# Learned estimates of DFT results for possibly hypothetical materials (not simulated directly)

With ML-DFT (r2SCAN), we obtain for orthorhombic ordered Zr₀.₅Ti₀.₅Ge (Pmn2₁) an E_coh per atom of 5.3 eV per atom.
Calculations on a R3̄m YOF(0001)/Pnma LaRhO₃(100) junction with ML-r2SCAN+rVV10 yield an interface dipole barrier of -0.1 eV.
Calculations on orthorhombic Hg₂SiO₄ (Fddd) with ML-DFT (r2SCAN) yield a highest longitudinal-optic (LO) polar mode frequency of 1008 cm^-1.
Calculations on hexagonal AsSeCl (P6₃mc) with ML-r2SCAN+rVV10 and r2SCAN yield an effective LO phonon energy ħω_LO of 24 meV.